Predictions of a model fitted to DFT for known or invented materials

Ba11Si9As16 (space group P1) | ML-DFT (r2SCAN) | average electron effective mass 0.85 m0
C₁₉H₁₇ClO₃ (space group P-1, #2) | ML-r2SCAN+rVV10 | average electron effective mass 8.6 m0
Rb₄HfO₄ (space group P-1, #2) | ML-DFT (r2SCAN) | average electron effective mass 0.51 m0
Li4Sn3GeBi4Te12 (space group Fmm2) | ML-r2SCAN+rVV10 | average electron effective mass 0.211 m0
BaCdF₄ (space group P4/mmm, #123) | ML-DFT (r2SCAN) | average electron effective mass 0.53 m0
ZnAu₂SiSe₄ (space group I-4, #82) | ML-DFT (r2SCAN) | average electron effective mass 0.080 m0
C₁₁H₁₀FBrO₃ (space group P2₁, #4) | ML-r2SCAN+rVV10 | average electron effective mass 7.1 m0
Ca₂Pb(CO₃)₂ (space group R-3m, #166) | ML-DFT (r2SCAN) | average electron effective mass 0.90 m0